Machine-learning estimates, not calculations

{"compound": "HoTl (110) deposited on YAlO3 (100)", "method": "ML-predicted r2SCAN+rVV10", "remark": "this method failed a lab check: work of separation", "interface separation energy [J m⁻²]": 1.9}
{"compound": "rhombohedral BaTiO3 (11-20) deposited on Cu2ZnGeSe4 (101)", "method": "ML-predicted r2SCAN+rVV10", "interface separation energy [J m⁻²]": 0.8}
{"compound": "DyH2 (111) deposited on TaRu (101)", "method": "ML-predicted r2SCAN+rVV10", "interface separation energy [J m⁻²]": 2.7}
{"compound": "Pa-3 PdSb2(110) on Pm-3m CoGa(110)", "method": "ML-predicted r2SCAN+rVV10", "interface separation energy [J m⁻²]": 2}